# Output of a DFT surrogate for possibly hypothetical materials

formula & symmetry & case & functional & remark & result \\
\hline
ML MoSSe (S side down)/Ir(100) interface & - & - & ML-r2SCAN+rVV10 & - & work of adhesion W$_{adh}$ for rigid separation 1.89 J/m² \\
amorphous silicon aluminum yttrium oxynitride (Si$_{0.6}$Al$_{0.35}$Y$_{0.05}$O$_{1.179}$N$_{0.414}$) & - & - & ML-DFT-r2SCAN & a learned potential made the glass & dielectric constant κ (static) 7.24 \\
La6 O12 Re1 & P2$_1$/m & - & ML-HSE06, on the structure from r2SCAN & - & ion-clamped dielectric constant from the HSE06 hybrid functional 4.33 \\
Al1 Ba2 Ge1 P1 & P2$_1$ & Ba-site Tm (TmBa) & ML-DFT-HSE06 & further charges may be stable; 4f levels left out & ε(+1/0) − E$_v$ 0.60 eV \\
Fe7 Ge1 & I4/mmm & - & ML-DFT-r2SCAN & without LO-TO splitting & highest phonon wavenumber at q = 0 (without LO–TO splitting) 309 cm⁻¹ \\
lanthanum gallium oxide (LaGaO$_3$) & Imma & - & ML-DFT-r2SCAN & without LO-TO splitting & highest phonon wavenumber at q = 0 (without LO–TO splitting) 721 cm⁻¹ \\
Pnma Nb2C(100) on P-421m BaSe3(101) & - & - & ML-r2SCAN+rVV10 with HSE06 band edges & this method failed a lab check & Φ$_{Bn}$ 0.81 eV \\
Sn2OBr2 & C2/m & neutral O vacancy, O-rich & ML-DFT-r2SCAN & - & defect formation energy 4.00 eV \\
InAs/In0.8125Al0.1875P on In0.75Al0.25As(001) & - & - & ML-HSE06+SOC & this method failed a lab check & valence band discontinuity ΔE$_v$ (positive if higher in InAs) 0.45 eV \\
BeSiP2 & I-42d & Be and Si on each other's sites, charge: 0 & ML-DFT-r2SCAN & - & ΔE for site exchange of a nearby atom pair 1.06 eV \\
CaRuAl11 & C2/m & - & ML-DFT-r2SCAN & - & modulus of elasticity in shear 50 GPa \\
amorphous InGaAlO$_x$ (In:Ga:Al = 48:32:20) & - & - & ML-r2SCAN+rVV10 & a learned potential made the glass & formation energy per atom (E$_{form}$) -2.13 eV atom⁻¹ \\
Rh-doped Al at 500 K & - & - & ML-DFT-r2SCAN & - & grain boundary segregation free energy -0.51 eV \\
O12 Ti3 Tl4 & R-3 & - & ML-r2SCAN, quasi-harmonic to first order & - & r2SCAN-calculated average linear thermal expansivity at T = 300 K 9.8 ×10⁻⁶ K⁻¹ \\
amorphous Si61Sr23N11Y5 oxide & - & - & ML-r2SCAN+rVV10 & a learned potential made the glass & formation energy per atom (E$_{form}$) -3.02 eV atom⁻¹ \\
Cd3 Ni2 Ti1(331) & Fd-3m & - & ML-DFT-r2SCAN & - & WF 4.13 eV \\